Output of a DFT surrogate for real and hypothetical materials

We ran ML-r2SCAN meta-GGA on Ni2In3Ge (space group Fd-3m) and found that its ρ(300 K) is 17.4 μΩ·cm.

We ran ML-r2SCAN meta-GGA on tetragonal Cu2Ge2La (space group #139) and found that its ρ(300 K) is 15.3 μΩ·cm.

When MoNi (space group Pmma) is calculated with ML-r2SCAN meta-GGA, the ρ(300 K) is 18.1 μΩ·cm.

We ran ML-PBEsol with spin–orbit coupling on orthorhombic Ba3NbP4 (space group #62) and found that its ρ(300 K) is 144 μΩ·cm.

When AgCu4Al5 (space group C2/m) is calculated with ML-r2SCAN meta-GGA, the ρ(300 K) is 6.2 μΩ·cm.

We ran ML-r2SCAN meta-GGA on orthorhombic C2F5La4 (space group #71) and found that its ρ(300 K) is 101 μΩ·cm.

We ran ML-r2SCAN meta-GGA on tetragonal C7HoSc2Zr2 (space group #121) and found that its ρ(300 K) is 35.5 μΩ·cm.

When tetragonal As10Co10Hf2Sc3 (space group #129) is calculated with ML-r2SCAN meta-GGA, the ρ(300 K) is 62 μΩ·cm.

We ran ML-DFT (PBEsol) on Ni5AlGe (space group P4/mmm) and found that its ρ(300 K) is 15.3 μΩ·cm.

When rhombohedral Mg15N15ScTa7 (space group #146) is calculated with ML-r2SCAN meta-GGA, the ρ(300 K) is 34.2 μΩ·cm.

When NaBe32Cu7Au24 (space group P4mm) is calculated with ML-r2SCAN meta-GGA, the ρ(300 K) is 11.8 μΩ·cm.

We ran ML-r2SCAN meta-GGA on orthorhombic HgMo3O2 (space group #71) and found that its ρ(300 K) is 36.4 μΩ·cm.

We ran ML-r2SCAN meta-GGA on MnPd6Sb2 (space group C2/m) and found that its ρ(300 K) is 26.3 μΩ·cm.

When monoclinic B6FeMn (space group #8) is calculated with ML-r2SCAN meta-GGA, the ρ(300 K) is 41.8 μΩ·cm.

We ran ML-r2SCAN meta-GGA on rhombohedral Fe7Hf3Pd7Zr3 (space group #160) and found that its ρ(300 K) is 58 μΩ·cm.

When orthorhombic B12Mo5Nb4Si8Ti6 (space group #71) is calculated with ML-r2SCAN meta-GGA, the ρ(300 K) is 36.4 μΩ·cm.

When Hf2MoAl3 (space group R-3m) is calculated with ML-r2SCAN meta-GGA, the ρ(300 K) is 32.6 μΩ·cm.

When tetragonal AlScSi2 (space group #119) is calculated with ML-r2SCAN meta-GGA, the ρ(300 K) is 17.8 μΩ·cm.

When Zr2B2C (space group R-3m) is calculated with ML-DFT (PBEsol), the ρ(300 K) is 6.9 μΩ·cm.

When tetragonal B2Ta7 (space group #127) is calculated with ML-r2SCAN meta-GGA, the ρ(300 K) is 50 μΩ·cm.

We ran ML-r2SCAN meta-GGA on cubic Ga2Rh (space group #225) and found that its ρ(300 K) is 15.4 μΩ·cm.

When monoclinic C4HfSc5 (space group #12) is calculated with ML-r2SCAN meta-GGA, the ρ(300 K) is 64 μΩ·cm.

When InSc2N2 (space group P-3m1) is calculated with ML-r2SCAN meta-GGA, the ρ(300 K) is 22.7 μΩ·cm.

When La5MgZr14Mo7 (space group Fmmm) is calculated with ML-DFT (PBEsol), the ρ(300 K) is 132 μΩ·cm.

When orthorhombic Ca3Fe2Ge7 (space group #65) is calculated with ML-r2SCAN meta-GGA, the ρ(300 K) is 82 μΩ·cm.

We ran ML-r2SCAN meta-GGA on orthorhombic Ce6KS12Tl (space group #32) and found that its ρ(300 K) is 166 μΩ·cm.

We ran ML-PBEsol with spin–orbit coupling on tetragonal BaPb4Pt3Tl4 (space group #99) and found that its ρ(300 K) is 59 μΩ·cm.

When Zr2Ta3Ti3NbFe (space group P63/mmc) is calculated with ML-r2SCAN meta-GGA, the ρ(300 K) is 136 μΩ·cm.

We ran ML-r2SCAN meta-GGA on cubic CoGaRuZr (space group #216) and found that its ρ(300 K) is 20.6 μΩ·cm.

We ran ML-r2SCAN meta-GGA on cubic H6MnNaRb2 (space group #225) and found that its ρ(300 K) is 49 μΩ·cm.

When orthorhombic GeS2Ta4 (space group #63) is calculated with ML-DFT (PBEsol), the ρ(300 K) is 100 μΩ·cm.

When orthorhombic B4GaHo (space group #65) is calculated with ML-DFT (PBEsol), the ρ(300 K) is 11.7 μΩ·cm.